Throughout this document, values are a machine-learned model's estimates of what the named functional would produce, not calculations or measurements. Some random noise has been added.

Our ML-estimated r2SCAN estimate of the relaxed work of separation for Sn(100) in contact with B-type pentoxide-type Ta2O5(100) across an interface containing 1 ML of N (remark: not checked against measurements) is 0.38 J/m2.
In ML-estimated r2SCAN, the segregation energy (dopant energy at the best interface site minus that inside the semiconductor) associated with the Fe_i defect at the interface of Ge(111) with an overlayer of Ag (fcc) (remark: an idealized interface) is about -1.54 eV.
ML-estimated r2SCAN+rVV10 puts the work of separation for the Al3Sc(111)/IrO2(110) (rutile structure) interface after the addition of 1/2 ML of N (remark: this method has passed no lab check, and failed one on pairs that react) at 4.20 J/m².
The ML-estimated r2SCAN result for the dopant segregation energy of N substituting for Si located at the Si(111)/Zr5Ge3 boundary (remark: an idealized interface) is about -2.9 eV.
Within ML-estimated HSE06, the pair stabilization energy (energy saved by combining two neutral defects into a neutral complex) for a single Li atom replacing In paired with interstitial Na at nearest-neighbour distance in crystalline InGaZnO4, with Ga and Zn ordered in rows comes to about 4.1 eV.
For reference, the ML-estimated HSE06 binding energy (separated minus paired, all defects neutral) for the 1NN complex of an extra Sc atom between lattice sites with interstitial Hf in SiGe, ordered as zinc blende (the real alloy is random) is 1.3 eV.
According to ML-estimated HSE06, the binding energy (separated minus paired, all defects neutral) for one Ga atom in place of a host In atom and a single H atom replacing P in adjacent positions in the InP (F-43m) lattice equals 0.4 eV.
